Predictions of a model fitted to DFT for known or invented materials (not first-principles results).

ML-r²SCAN+rVV10 with HSE06 band edges run on Pm-3n V3Sb(110) on P63/mmc K3Sb(10-11) (remark: this method failed a lab check) finished: electron injection barrier = -0.32 eV
ML-r²SCAN+rVV10 with HSE06 band edges run on X1-La2SiO5(010) contacted by cubic TaN(100), lattice match 2 (remark: this method failed a lab check) finished: electron injection barrier = 1.55 eV
ML-r²SCAN+rVV10 with HSE06 band edges run on monoclinic MgV2O6(001) contacted by TiSi2(001) [Cmcm] (remark: this method failed a lab check) finished: electron injection barrier = 0.53 eV
ML-r²SCAN+rVV10 with HSE06 band edges run on cubic AgCl(100) contacted by rhombohedral PdCoO2(0001) (remark: this method failed a lab check) finished: electron injection barrier = 0.29 eV
ML-r²SCAN+rVV10 with HSE06 band edges run on anti-bixbyite Mg3P2(110) contacted by rhombohedral PdCoO2(01-12) (remark: this method failed a lab check) finished: electron injection barrier = 0.92 eV
ML-r²SCAN+rVV10 with HSE06 band edges run on cubic BaSnO3(100) contacted by monoclinic CuAl(001) (remark: this method failed a lab check) finished: electron injection barrier = -0.57 eV
ML-r²SCAN+rVV10 with HSE06 band edges run on cubic NaF(100) contacted by tetragonal Ta2Se(001) (remark: this method failed a lab check) finished: electron injection barrier = 4.20 eV
ML-r²SCAN+rVV10 with HSE06 band edges run on chalcopyrite MgGeAs2(110) contacted by hexagonal MnSb(10-10) (remark: this method failed a lab check) finished: electron injection barrier = 0.72 eV
ML-r²SCAN+rVV10 with HSE06 band edges run on cubic LuNiSb(100) contacted by orthorhombic TiSi(001) (remark: this method failed a lab check) finished: electron injection barrier = 0.22 eV
ML-r²SCAN+rVV10 with HSE06 band edges run on cubic Dy2O3(110) contacted by D03 LaMg3(110) (remark: this method failed a lab check; 4f levels left out) finished: electron injection barrier = 1.15 eV
ML-r²SCAN+rVV10 with HSE06 band edges run on trigonal SnS2(0001) contacted by L12 CuAu3(100) (remark: this method failed a lab check) finished: electron injection barrier = 0.40 eV
ML-r²SCAN+rVV10 with HSE06 band edges run on cubic Rb2Te(111) contacted by β-Ta2N(10-10), lattice match 2 (remark: this method failed a lab check) finished: electron injection barrier = 0.02 eV
ML-r²SCAN+rVV10 with HSE06 band edges run on cubic HfO2(110) contacted by orthorhombic Pd2B(010) (remark: this method failed a lab check) finished: electron injection barrier = 2.45 eV
ML-r²SCAN+rVV10 with HSE06 band edges run on orthorhombic AlGaN2(100) [wurtzite (11-20)] contacted by hexagonal TaB2(0001) (remark: this method failed a lab check) finished: electron injection barrier = 1.43 eV
ML-r²SCAN+rVV10 with HSE06 band edges run on cubic ZnSe(110) contacted by orthorhombic FeAl3Si2(001) (remark: this method failed a lab check) finished: electron injection barrier = 0.72 eV
ML-r²SCAN+rVV10 with HSE06 band edges run on cubic TlBr(110) contacted by hexagonal La(0001) (remark: this method failed a lab check) finished: electron injection barrier = -0.18 eV